However they are worded, all statements below give machine-learned estimates of the named method's results, not calculations or measurements. Some random noise has been added.

Evaluating the interfacial segregation energy (energy at the preferred interface site, taking the semiconductor interior as zero) for interstitial Al at the boundary between SiGe(001) and a film of Yb₃Ge₅ (remark: an idealized interface) with estimated r2SCAN meta-GGA gives -3.4 eV.
We consider Ni₃Ge (Cu3Au type) on SiGe(001) with one Sc atom in an interstitial position at the interface (remark: an idealized interface), for which the estimated r2SCAN meta-GGA bulk-to-interface transfer energy (dopant energy at the best interface site minus that in the semiconductor) is -3.0 eV.
For the bulk-to-interface transfer energy (dopant energy at the best interface site minus that in the semiconductor) for the Au interstitial at the a-PrYO₃/Ge(001) interface (remark: an idealized interface; a learned potential made the glass), the estimated r2SCAN meta-GGA value is -2.4 eV.
The entry for a single Sn atom replacing Si at the SiGe(110) face beneath a layer of V (bcc) (remark: an idealized interface) records the estimated r2SCAN meta-GGA interfacial segregation energy (energy at the preferred interface site, taking the semiconductor interior as zero) as 0.03 eV.
The estimated r2SCAN meta-GGA functional places the segregation energy (negative when the best interface site is more stable than a site inside the semiconductor) for the Be-on-Si substitution where Ni₃Ge meets Si(001) (remark: an idealized interface) at -2.3 eV.
Result for a single Pd interstitial at the interface that Si(111) forms with Ni₃Ge (Cu3Au type) (remark: an idealized interface), estimated r2SCAN meta-GGA level, segregation energy (energy change on moving the dopant from inside the semiconductor to its most stable interface site): -1.8 eV.
Estimated r2SCAN meta-GGA predicts the interfacial dopant segregation energy for Ni at an interstitial site in the interfacial region of Ni₂Si (Co2Si type)/SiGe(110) (remark: an idealized interface) to be -1.77 eV.
According to estimated r2SCAN meta-GGA, the interface segregation energy (referenced to the dopant inside the semiconductor, negative if the best interface site attracts it) for a substitutional S atom in the interfacial region of ScGe/Si(001) (remark: an idealized interface) equals about -4.25 eV.
Note that the estimated r2SCAN meta-GGA interface segregation energy for S at a site normally held by Ge at the junction of V₃Pt and Ge(111) (remark: an idealized interface) is -2.32 eV.
If estimated r2SCAN meta-GGA is used for the Sc₅Si₃/SiGe(001) interface with Al at a site normally held by Si (remark: an idealized interface), the resulting segregation energy (energy change on moving the dopant from inside the semiconductor to its most stable interface site) is about -0.9 eV.
If estimated r2SCAN meta-GGA is used for an interstitial Ag atom located at the Si(110)/Cd boundary (remark: an idealized interface), the resulting interfacial dopant segregation energy is -2.25 eV.
Entry for an interstitial F atom at the interface of HfGe on Ge(110) (remark: an idealized interface): estimated r2SCAN meta-GGA interfacial segregation energy = -1.5 eV.
Here the segregation energy (best interface site versus semiconductor bulk, negative values favour pile-up) for Ga occupying one Si site at an interface site in the Mo/Si(111) stack (remark: an idealized interface) is given by estimated r2SCAN meta-GGA as -1.1 eV.
